Machine-learning estimates, not calculations

{"formula": "HfSiO4", "sg": "I41/amd", "case": "Ar migration by the interstitial mechanism, zircon-type, charge 0", "xc": "ML-HSE06 hybrid DFT", "migration barrier [eV]": 0.18}
{"formula": "wurtzite AlN", "sg": "P63mc", "case": "As on Al's site next to Si on N's site", "xc": "surrogate HSE06 hybrid DFT", "remark": "shallow levels aren't counted", "(+3/+2) CTL above the VBM [eV]": 0.83}
{"formula": "diamond cubic silicon", "sg": "Fd-3m", "case": "(F(i) + Cl(i)) complex", "xc": "ML-estimated HSE06 hybrid DFT", "remark": "shallow levels aren't counted", "(+2/0) CTL above the VBM [eV]": 0.22}
{"formula": "β-silicon nitride", "case": "(H(i) + Ta(Si)) complex", "xc": "ML-predicted HSE06 hybrid DFT", "remark": "shallow levels aren't counted", "(+2/0) CTL above the VBM [eV]": 2.11}
{"formula": "bixbyite indium oxide", "case": "(Li(i) + N(O)) complex", "xc": "ML-predicted HSE06 hybrid DFT", "complex binding energy (energy cost of separating the pair) for N(O)[−1] + Li(i)[+1] → (N(O)-Li(i))[0] [eV]": 0.51}
{"formula": "ferroelectric orthorhombic hafnium oxide", "case": "(N(i) + Lu(Hf)) complex", "xc": "ML-estimated HSE06 hybrid DFT", "remark": "shallow levels aren't counted", "(0/−1) CTL above the VBM [eV]": 2.77}
{"formula": "WS2", "sg": "P63/mmc", "case": "Zr migration by the interstitial mechanism, bulk 2H, charge +4", "xc": "ML-estimated r2SCAN meta-GGA", "migration barrier [eV]": 1.64}
{"formula": "2H-molybdenum disulfide", "case": "(N(S) + C(Mo)) complex", "xc": "ML-predicted HSE06 hybrid DFT", "remark": "shallow levels aren't counted", "(0/−1) CTL above the VBM [eV]": 0.3}
{"formula": "rhombohedral lanthanum aluminate", "sg": "R-3c", "case": "(Mg(La) + F(O)) complex", "xc": "estimated HSE06 hybrid DFT", "complex binding energy (energy cost of separating the pair) for F(O)[+1] + Mg(La)[−1] → (F(O)-Mg(La))[0] [eV]": 0.39}
{"formula": "alpha-Al2O3", "sg": "R-3c", "case": "Al on O's site next to a vacancy of Al", "xc": "ML-predicted HSE06 hybrid DFT", "complex binding energy (energy cost of separating the pair) for Fermi energy at the conduction band edge [eV]": -0.3}
{"formula": "zinc-blende Si0.5Ge0.5", "case": "(Va(Ge) + N(Ge)) complex, modeled as an ordered alloy", "xc": "ML-estimated HSE06 hybrid DFT", "remark": "shallow levels aren't counted", "(+1/0) CTL above the VBM [eV]": 0.04}
{"formula": "diamond-cubic carbon", "sg": "Fd-3m", "case": "vanadium–vacancy pair moving on the C sublattice, singly negative", "xc": "surrogate r2SCAN meta-GGA", "migration barrier [eV]": 7.48}
{"formula": "α-quartz silica", "case": "(Na(Si) + Hf(Si)) complex", "xc": "ML-predicted HSE06 hybrid DFT", "remark": "shallow levels aren't counted", "(−2/−3) CTL above the VBM [eV]": 4.27}
{"formula": "cubic gallium phosphide", "case": "(Te(P) + Cl(P)) complex", "xc": "estimated HSE06 hybrid DFT", "complex binding energy (energy cost of separating the pair) for neutral pair from neutral constituents [eV]": 0.25}
{"formula": "anatase titanium dioxide", "case": "(Fe(i) + N(O)) complex", "xc": "surrogate HSE06 hybrid DFT", "complex binding energy (energy cost of separating the pair) for Fermi energy at the conduction band edge [eV]": 0.2}
{"formula": "wurtzite beryllium oxide", "sg": "P63mc", "case": "S(i) migration, doubly negative", "xc": "ML-HSE06 hybrid DFT", "migration barrier [eV]": 2.38}
{"formula": "m-zirconia", "case": "(Ni(i) + F(i)) complex", "xc": "estimated HSE06 hybrid DFT", "remark": "shallow levels aren't counted", "(+1/0) CTL below the CBM [eV]": 2.79}
{"formula": "C-type scandium oxide", "case": "(N(i) + As(O)) complex", "xc": "ML-estimated HSE06 hybrid DFT", "remark": "shallow levels aren't counted", "(0/−2) CTL below the CBM [eV]": 2.14}
{"formula": "4H-silicon carbide", "case": "(N(Si) + Ga(Si)) complex", "xc": "estimated HSE06 hybrid DFT", "complex binding energy (energy cost of separating the pair) for neutral pair from neutral constituents [eV]": 2.48}
{"formula": "wurtzite zinc oxide", "sg": "P63mc", "case": "(Y(Zn) + Ta(Zn)) complex", "xc": "ML-predicted HSE06 hybrid DFT", "complex binding energy (energy cost of separating the pair) for neutral pair from neutral constituents [eV]": -0.3}
{"formula": "β-gallium oxide", "sg": "C2/m", "case": "Se(i) migration, doubly negative", "xc": "ML-estimated r2SCAN meta-GGA", "migration barrier [eV]": 1.03}
{"formula": "cubic BAs", "sg": "F-43m", "case": "Ni on B's site next to interstitial Be", "xc": "surrogate HSE06 hybrid DFT", "complex binding energy (energy cost of separating the pair) for Fermi energy at the valence band edge [eV]": 0.39}
{"formula": "rock-salt tantalum carbide", "sg": "Fm-3m", "case": "Pd–vacancy pair moving on the Ta sublattice", "xc": "ML-r2SCAN meta-GGA", "migration barrier [eV]": 4.22}
{"formula": "orthorhombic yttrium fluoride", "sg": "Pnma", "case": "Ca(i) migration, doubly positive", "xc": "surrogate r2SCAN meta-GGA", "migration barrier [eV]": 1.6}
{"formula": "orthorhombic disilicon dinitride oxide", "sg": "Cmc21", "case": "Zr(i) migration, net charge +4", "xc": "ML-HSE06 hybrid DFT", "migration barrier [eV]": 1.61}
{"formula": "rhombohedral yttrium oxyfluoride", "sg": "R-3m", "case": "Be(i) migration, doubly positive", "xc": "estimated r2SCAN meta-GGA", "migration barrier [eV]": 1.09}
{"formula": "rutile tin dioxide", "sg": "P42/mnm", "case": "As–vacancy pair moving on the Sn sublattice, triply negative", "xc": "ML-predicted r2SCAN meta-GGA", "migration barrier [eV]": 2.68}
{"formula": "magnesium oxide", "sg": "Fm-3m", "case": "(Cr(i) + Va(O)) complex", "xc": "ML-HSE06 hybrid DFT", "complex binding energy (energy cost of separating the pair) for Fermi energy at the conduction band edge [eV]": 1.27}
{"formula": "hexagonal lanthanum oxide", "sg": "P-3m1", "case": "Re–vacancy pair moving on the La sublattice, triply negative", "xc": "ML-predicted r2SCAN meta-GGA", "migration barrier [eV]": 1.94}
{"formula": "α-calcium fluoride", "case": "(O(i) + Al(Ca)) complex", "xc": "ML-predicted HSE06 hybrid DFT", "remark": "shallow levels aren't counted", "(0/−1) CTL above the VBM [eV]": 4.16}
{"formula": "GaAs", "sg": "F-43m", "case": "Bi migration by the interstitial mechanism, zinc-blende, charge +1", "xc": "ML-r2SCAN meta-GGA", "migration barrier [eV]": 1.04}
{"formula": "zinc-blende aluminum arsenide", "sg": "F-43m", "case": "Ta(i) migration, singly positive", "xc": "ML-estimated r2SCAN meta-GGA", "migration barrier [eV]": 1.72}